Hf$_6$MnSi$_2$ in P$\bar{6}$2m, hexagonal was studied in ML-r2SCAN meta-GGA, where its shear sound velocity equals 2.40 km/s.